Calculated results with some random noise added

We ran approximate DFT-HSE06 on C on O's site next to La on Hf's site in HfO2 (Pca21) and found that its transition level above valence band (0/-1) is 3.52 eV.